These calculated values have been blurred a little, so none is exact.

The approximate DFT-r2SCAN functional places the (−1/0) charge transition level above the VBM for Ca on Zr's site next to Y on Zr's site in monoclinic ZrO2 (P21/c) (remark: the host may rearrange around Ca_Zr–Y_Zr(0); the host may rearrange around Ca_Zr–Y_Zr(-1)) at about 0.33 eV.
Applied to a pair made of a C substitutional on O and a Zr substitutional on Al in α-alumina (R-3c) (remark: C_O–Zr_Al(+5) may not be converged; C_O–Zr_Al(+4) may not be converged; the host may rearrange around C_O–Zr_Al(+4); the host may rearrange around C_O–Zr_Al(+5)), approximate DFT-r2SCAN gives the (+4/+5) charge transition level above the VBM as 0.18 eV.
When a pair made of a C substitutional on B and an O substitutional on N in cubic boron nitride (BN) (F-43m) is treated with approximate PBE0, the (0/+1) charge transition level above the VBM is about 4.72 eV.
The table lists the approximate DFT-r2SCAN (−2/−1) charge transition level above the VBM for C on O's site next to Ge on Si's site in alpha-quartz SiO2 (P3221) (remark: C_O–Ge_Si can rearrange into a lower defect) as 4.9 eV.
Using approximate PBE0, we find that the (−3/−1) charge transition level above the VBM for a pair made of antisite Si on the N sublattice and an interstitial O atom in beta-silicon nitride (remark: Si_N–O_i can rearrange into a lower defect) is about 5.27 eV.
Q: What is the approximate PBE0 (−1/0) charge transition level above the VBM for a pair made of an Al substitutional on Hf and an interstitial Li atom in monoclinic hafnium oxide (remark: some electrons of Al_Hf–Li_i(-1) may be the host's own)? A: 5.4 eV.
If approximate DFT-HSE06 is used for a pair made of a N substitutional on O and a Zn substitutional on Ga in beta-gallium oxide (remark: N_O–Zn_Ga(+1) is lower with its parts further apart; N_O–Zn_Ga(+1) has rearranged away from the named sites; the host may rearrange around N_O–Zn_Ga(+1)), the resulting (+1/+2) charge transition level above the VBM is 1.27 eV.
For a system consisting of Fe on Ga's site next to interstitial Ga in wurtzite GaN (P63mc) (remark: Fe_Ga–Ga_i(+3) has rearranged away from the named sites; Fe_Ga–Ga_i(+2) has rearranged away from the named sites), the approximate DFT-HSE06 (+2/+3) charge transition level above the VBM is -0.38 eV.
For a pair made of a Mg substitutional on In and a Zn substitutional on In in bixbyite indium oxide (Ia-3), the (−2/0) charge transition level above the VBM at the approximate PBE0 level of theory is about 1.96 eV.
According to approximate DFT-HSE06, the (0/+2) charge transition level above the VBM for a pair made of a Re substitutional on W and an interstitial H atom in tungstenite (tungsten disulfide) (P63/mmc) equals about 0.45 eV.
This section concerns S on P's site next to a vacancy of Ga in zinc-blende GaP (F-43m) (remark: at or just beyond a band edge in HSE06), whose (0/+1) charge transition level above the VBM in approximate DFT-HSE06 is about 0.19 eV.
